At the ML-r²SCAN level, glassy Al11Ge63Se17Te9 (remark: a learned potential made the glass) shows a static dielectric constant of 20.2.

According to ML-r²SCAN, glassy Cr19N9Si72 (density 2.484 g/cm³) (remark: a learned potential made the glass) has a static dielectric constant of 18.6.

According to ML-r²SCAN, glassy Si0.89Hf0.11O2 (remark: a learned potential made the glass) has a static dielectric constant of 4.54.

At the ML-r²SCAN level, amorphous Sb40Ge25Se35 (remark: a learned potential made the glass) shows a static dielectric constant of 29.3.

According to ML-r²SCAN, glassy La0.35Al0.29B0.25Si0.11OxNy (N/(N+O) = 0.5) (remark: a learned potential made the glass) has a static dielectric constant of 15.5.

According to ML-r²SCAN, glassy Hf0.61Sr0.31Y0.08O1.65 (remark: a learned potential made the glass) has a static dielectric constant of 16.3.

At the ML-r²SCAN level, amorphous Zr23Ge9Se31Te37 (remark: a learned potential made the glass) shows a static dielectric constant of 21.0.

At the ML-r²SCAN level, glassy Ta0.91Al0.09O2.41 (remark: a learned potential made the glass) shows a static dielectric constant of 17.2.

According to ML-r²SCAN, glassy Al0.41W0.24Ge0.19Ta0.16O2.115 (remark: a learned potential made the glass) has a static dielectric constant of 8.7.

According to ML-r²SCAN, amorphous Ta50Ti28Al22 oxide (remark: a learned potential made the glass) has a static dielectric constant of 17.6.

According to ML-r²SCAN, glassy Se0.5Sb0.25As0.25 (remark: a learned potential made the glass) has a static dielectric constant of 20.0.

At the ML-r²SCAN level, glassy Sb45Se35Te20 (remark: a learned potential made the glass) shows a static dielectric constant of 38.1.

According to ML-r²SCAN, amorphous Zn72Ni18Si6Ti4 oxide (remark: a learned potential made the glass) has a static dielectric constant of 12.5.

At the ML-r²SCAN level, glassy C0.58H0.42 (density 2.050 g/cm³) (remark: a learned potential made the glass) shows a static dielectric constant of 6.90.

According to ML-r²SCAN, glassy Ge27P21S52 (remark: a learned potential made the glass) has a static dielectric constant of 8.6.

At the ML-r²SCAN level, glassy Lu0.45Zr0.28Hf0.27O1.775 (remark: a learned potential made the glass) shows a static dielectric constant of 18.6.